Machine-learning estimates for known or invented materials (not first-principles results):

According to ML-r2SCAN, Ge2SnF11 [Ibam] has a density of states effective mass of holes of 6.8 m_0.

According to ML-r2SCAN+rVV10, CaC5ONH5Cl2 [No. 15] has a density of states effective mass of holes of 7.4 m_0.

According to ML-r2SCAN, Li6YZn3P17 [P63/m] has a density of states effective mass of holes of 1.74 m_0.

At the ML-r2SCAN+rVV10 level, InCs3Cl6 [No. 84] shows a density of states effective mass of holes of 12.4 m_0.

At the ML-r2SCAN level, Sr2PO4F [No. 57] shows a density of states effective mass of holes of 6.5 m_0.

At the ML-r2SCAN level, MgTiP2O8 [No. 12] shows a density of states effective mass of holes of 3.9 m_0.

At the ML-r2SCAN+rVV10 level, MnH30C21N20 [P1] shows a density of states effective mass of holes of 11.3 m_0.

At the ML-HSE06 level, RuBi6O12 [No. 2] shows a density of states effective mass of holes of 3.40 m_0.

At the ML-r2SCAN+U level, K3Rb3Sr4W2O12 [C2/m] shows a density of states effective mass of holes of 7.2 m_0.

According to ML-r2SCAN, Tl2TiI6O18 [No. 148] has a density of states effective mass of holes of 6.3 m_0.

According to ML-r2SCAN+U, CrNb3As6O24 [No. 146] has a density of states effective mass of holes of 15.8 m_0.

At the ML-r2SCAN+rVV10 level, CrHCl6 [No. 2] shows a density of states effective mass of holes of 5.2 m_0.

At the ML-r2SCAN+rVV10 level, C13H21AuTl2O [No. 2] shows a density of states effective mass of holes of 5.0 m_0.

According to ML-r2SCAN+U, NbTiCoO6 [No. 102] has a density of states effective mass of holes of 3.56 m_0.

At the ML-r2SCAN level, Ni2C3N6 [No. 15] shows a density of states effective mass of holes of 4.7 m_0.

According to ML-r2SCAN+rVV10, TlCa2Rb2CsCl8 [No. 2] has a density of states effective mass of holes of 6.4 m_0.

At the ML-r2SCAN+rVV10 level, CdHgSeTe [No. 160] shows a density of states effective mass of holes of 1.12 m_0.

According to ML-r2SCAN+U, CoBaO3 [No. 33] has a density of states effective mass of holes of 7.8 m_0.

According to ML-r2SCAN+rVV10, CsRb2Br3 [P-3m1] has a density of states effective mass of holes of 7.7 m_0.

At the ML-r2SCAN+rVV10 level, defect chalcopyrite Al2ZnTe4 shows a density of states effective mass of holes of 1.82 m_0.

At the ML-r2SCAN+rVV10 level, ZnCd3Ag8Si4Te8Se8 [No. 5] shows a density of states effective mass of holes of 1.33 m_0.

At the ML-r2SCAN+U level, BaTi10O20 [P-1] shows a density of states effective mass of holes of 12.1 m_0.

According to ML-r2SCAN+U+rVV10, Mo2Na3Br9 [No. 176] has a density of states effective mass of holes of 6.6 m_0.

At the ML-r2SCAN level, RhZn2AlRb2F12 [No. 74] shows a density of states effective mass of holes of 12.6 m_0.